Machine-learning estimates, not calculations

ML-predicted r2SCAN+rVV10 gives a Mo3Ge(100)/lithium zinc nitride (110) junction (remark: this method failed a lab check: work of separation) a work of separation W_sep of 2.98 J/m^2.
ML-predicted r2SCAN+rVV10 predicts that a BeO2H2(001)/rhombohedral germanium telluride (11-20) junction has a work of separation W_sep of 0.34 J/m^2.
ML-predicted r2SCAN+rVV10 gives Cmcm ZrSi2(001) on P63/m PrBr3(10-11) (remark: this method failed a lab check: work of separation) a work of separation W_sep of 0.5 J/m^2.
ML-predicted r2SCAN+rVV10 predicts that P-6m2 ZrTe(11-20) on Pm-3n V3Si(111) has a work of separation W_sep of 2.76 J/m^2.
ML-predicted r2SCAN+rVV10 gives a Co2MnSn(100)/zirconium carbide (100) junction a work of separation W_sep of 3.49 J/m^2.
ML-predicted r2SCAN+rVV10 predicts that a β-Co(110)/trimolybdenum silicide (111) junction has a work of separation W_sep of 4.89 J/m^2.
ML-predicted r2SCAN+rVV10 gives a palladium(111)/Y2BiO2(101) junction a work of separation W_sep of 2.04 J/m^2.
ML-predicted r2SCAN+rVV10 gives a magnesium diboride (10-11)/Ta5B6(010) junction a work of separation W_sep of 4.17 J/m^2.
ML-predicted r2SCAN+rVV10 gives dimolybdenum carbide (101) (ζ-Fe2N structure) with a calcium(001) overlayer (remark: this method has passed no lab check, and failed one on pairs that react) a work of separation W_sep of 2.28 J/m^2.
ML-predicted r2SCAN+rVV10 gives a molybdenum phosphide (10-10)/ZrRu(110) junction a work of separation W_sep of 4.17 J/m^2.
ML-predicted r2SCAN+rVV10 predicts that Pnma TiSi(001) on Fm-3m K2SnCl6(110) (remark: this method failed a lab check: work of separation) has a work of separation W_sep of 0.87 J/m^2.
ML-predicted r2SCAN+rVV10 predicts that P63/mmc Tm(10-11) on P63/mmc Os(10-11) has a work of separation W_sep of 4.56 J/m^2.
ML-predicted r2SCAN+rVV10 gives Fm-3m Co2MnSi(111) on I4/mmm Sr4P2O(001) (remark: this method failed a lab check: work of separation) a work of separation W_sep of 1.61 J/m^2.
ML-predicted r2SCAN+rVV10 gives a ditantalum boride (001)/lithium(100) junction a work of separation W_sep of 2.1 J/m^2.
ML-predicted r2SCAN+rVV10 predicts that a Ti5Si4(001)/rhodium(100) junction has a work of separation W_sep of 5.41 J/m^2.
ML-predicted r2SCAN+rVV10 gives a magnesium silicide (111)/indium antimonide (111)A junction a work of separation W_sep of 1.01 J/m^2.
ML-predicted r2SCAN+rVV10 gives strontium oxide (110) (rock salt structure) with a thallium(0001) overlayer (remark: this method failed a lab check: a work of adhesion's change between two substrates) a work of separation W_sep of 0.87 J/m^2.
ML-predicted r2SCAN+rVV10 predicts that Pm-3m TaIr3(110) on R3m MoS2(0001) (remark: this method failed a lab check: work of separation) has a work of separation W_sep of 2.04 J/m^2.
ML-predicted r2SCAN+rVV10 gives a rhenium(0001)/yttrium dodecaboride (110) junction a work of separation W_sep of 5.15 J/m^2.
ML-predicted r2SCAN+rVV10 gives a beryllium(0001)/tantalum phosphide (001) junction a work of separation W_sep of 4.37 J/m^2.
ML-predicted r2SCAN+rVV10 predicts that a FeCo(110)/CaNb2O4(010) junction (remark: this method failed a lab check: work of separation) has a work of separation W_sep of 1.33 J/m^2.
ML-predicted r2SCAN+rVV10 predicts that lanthanum gallate (010) (orthorhombic perovskite structure) with a chromium(110) overlayer (remark: this method failed a lab check: a work of adhesion's change between two substrates) has a work of separation W_sep of 2.99 J/m^2.
ML-predicted r2SCAN+rVV10 predicts that a Sb2Te(0001)/nickel carbide (10-14) junction has a work of separation W_sep of 2.2 J/m^2.
ML-predicted r2SCAN+rVV10 gives a titanium digermanide (010)/Cu3Al(021) junction a work of separation W_sep of 2.33 J/m^2.